Estimated by a model fitted to DFT

P21/c MoO2(100) on Pm-3m ErMg(110) by ML-estimated r²SCAN+rVV10 → work of separation 3.41 J/m²